# Approximate values from a learned model (not calculations)

We ran ML-r²SCAN+rVV10 with HSE06 band edges on trigonal silicon ditelluride (0001) on top of orthorhombic dicalcium silicide (100) (remark: this method failed a lab check) and found that its ΦBn is 0.7 eV. We ran ML-r²SCAN+rVV10 with HSE06 band edges on orthorhombic cobalt digermanide (110) on top of orthorhombic ruthenium diarsenide (010) (remark: this method failed a lab check) and found that its ΦBn is 0.0 eV. We ran ML-r²SCAN+rVV10 with HSE06 band edges on Fm-3m Al(111) on F-43m GaP(100) (remark: this method failed a lab check) and found that its ΦBn is 1.5 eV. We ran ML-r²SCAN+rVV10 with HSE06 band edges on cubic NdHg(111) on top of hexagonal beryllium oxide (10-10) (remark: this method failed a lab check; 4f levels left out) and found that its ΦBn is 4.2 eV. When cubic iridium(100) on top of monoclinic tantalum oxynitride (11-1) is calculated with ML-r²SCAN+rVV10 with HSE06 band edges (remark: this method failed a lab check), the ΦBn is 0.9 eV. We ran ML-r²SCAN+rVV10 with HSE06 band edges on rhombohedral antimony(0001) on top of cubic beryllium sulfide (110) (remark: this method failed a lab check) and found that its ΦBn is 1.3 eV. When hexagonal Nb4AlC3(0001) on top of rhombohedral GST124(0001), coincidence cell 2 is calculated with ML-r²SCAN+rVV10 with HSE06 band edges (remark: this method failed a lab check), the ΦBn is -0.2 eV. We ran ML-r²SCAN+rVV10 with HSE06 band edges on monoclinic tantalum ditelluride (20-1) on top of trigonal germanium dioxide (10-10) (remark: this method failed a lab check) and found that its ΦBn is 1.2 eV.